Estimated by a model fitted to DFT

1. 3C-SiC (F-43m), F_Si substitutional defect and the Te-on-Si substitution on neighbouring sites: estimated HSE06 equilibrium binding energy at the valence band's top -0.83 eV